# Approximate values from a learned model (not first-principles results)

Crystal & Space group & Theory & Worst-axis ρ_0λ [×10⁻¹⁶ Ω m²] \\
\hline
HfV2W5 & I4/mmm, tetragonal & ML-r2SCAN & 8.1 \\
CaScHf6 & P4/mmm, tetragonal & ML-r2SCAN & 28.5 \\
Mg2MoRu5P2 & P4/mbm, tetragonal & ML-r2SCAN & 48.4 \\
SbRh2Ga5 & Immm & ML-r2SCAN & 20.8 \\
SrInBi2 & R32 & ML-r²SCAN+rVV10 & 56 \\
Ba2TiIr4Sn3 & P4mm, tetragonal & ML-r2SCAN & 48.8 \\
SrPd5Sb2 & Immm, orthorhombic & ML-r2SCAN & 22.2 \\
YSc7Mn5Ga16Cu35 & I4/mmm & ML-r2SCAN & 30.3 \\
Sc4Ru3Rh & P1, triclinic & ML-r2SCAN & 10.9 \\
Pt5InAg & P4/mmm, tetragonal & ML-r2SCAN & 10.3 \\
Y2RhBiB2Au2 & Pmma, orthorhombic & ML-r2SCAN & 48.0 \\
Pd2Ni & Pnma, orthorhombic & ML-r2SCAN & 13.3 \\
Y5Ti2Pd9Rh3 & P-31m & ML-r2SCAN & 28.6 \\
MgRuPt4 & P21/m, monoclinic & ML-r2SCAN & 18.0 \\
CHf4Pd15 & P4/mmm & ML-r2SCAN & 78 \\
Sc6IrSe2 & P-62m, hexagonal & ML-r2SCAN & 39.5 \\
Sr2Au5Zn5 & Pmmm, orthorhombic & ML-r2SCAN & 16.1 \\
Ca6Mg3Zn4Cu2 & P4/mmm & ML-r2SCAN & 20.4 \\
MgNiGe & I4/mmm, tetragonal & ML-r2SCAN & 14.3 \\
BaCa2La & R-3m, rhombohedral & ML-r2SCAN & 69 \\
BaY5Ga6 & Cmmm, orthorhombic & ML-r2SCAN & 26.5 \\
Ca8MgZn3In2Ag9 & P4/n, tetragonal & ML-r2SCAN & 23.8 \\
Al4Zn8Co3 & P63mc, hexagonal & ML-r2SCAN & 36.7 \\
BaSrPt4N4O4 & I41/a, tetragonal & ML-r2SCAN & 213 \\